Machine-learning estimates (not calculations)

amorphous Hf51Zn49 oxynitride with 38% N by ML-r2SCAN+rVV10 (remark: a learned potential made the glass) => density ρ 8.24 g cm⁻³
non-crystalline 67ZrO2-33TiO2 (mol%) by ML-r2SCAN+rVV10 (remark: a learned potential made the glass) => density ρ 5.05 g cm⁻³
non-crystalline 38.7Ta2O5-38.7TiO2-17.7Bi2O3-4.8La2O3 (mol%) by ML-r2SCAN+rVV10 (remark: a learned potential made the glass) => density ρ 7.21 g cm⁻³
amorphous As15Sn22Se63 by ML-r2SCAN+rVV10 (remark: a learned potential made the glass) => density ρ 4.87 g cm⁻³
a-Zr64B23Sc13 by ML-r²SCAN (remark: a learned potential made the glass) => density ρ 5.73 g cm⁻³
non-crystalline 70.1SiO2-21.4P2O5-5.8Ta2O5-2.6Y2O3 (mol%) by ML-r2SCAN+rVV10 (remark: a learned potential made the glass) => density ρ 2.88 g cm⁻³
amorphous Ti52Co26Nb16Si6 oxide by ML-r2SCAN+rVV10 (remark: a learned potential made the glass) => density ρ 4.26 g cm⁻³
non-crystalline 36.1Al2O3-32.7HfO2-31.3ZrO2 (mol%) by ML-r2SCAN+rVV10 (remark: a learned potential made the glass) => density ρ 5.58 g cm⁻³
amorphous Zr81La15Sr4 oxide by ML-r2SCAN+rVV10 (remark: a learned potential made the glass) => density ρ 5.57 g cm⁻³
amorphous Si50Al26B24 oxide by ML-r2SCAN+rVV10 (remark: a learned potential made the glass) => density ρ 2.25 g cm⁻³
amorphous Si74N26 oxide by ML-r2SCAN+rVV10 (remark: a learned potential made the glass) => density ρ 2.52 g cm⁻³
amorphous As36P21Se43 by ML-r2SCAN+rVV10 (remark: a learned potential made the glass) => density ρ 4.12 g cm⁻³
non-crystalline Sb14Ge9Se77 by ML-r2SCAN+rVV10 (remark: a learned potential made the glass) => density ρ 4.58 g cm⁻³
non-crystalline 44SiO2-34GeO2-22TiO2 (mol%) by ML-r2SCAN+rVV10 (remark: a learned potential made the glass) => density ρ 2.94 g cm⁻³
non-crystalline 67.4GeO2-17.6ZrO2-11.4SnO2-3.6Bi2O3 (mol%) by ML-r2SCAN+rVV10 (remark: a learned potential made the glass) => density ρ 4.72 g cm⁻³
amorphous Al63Si19B18 oxynitride with 52% N by ML-r2SCAN+rVV10 (remark: a learned potential made the glass) => density ρ 2.92 g cm⁻³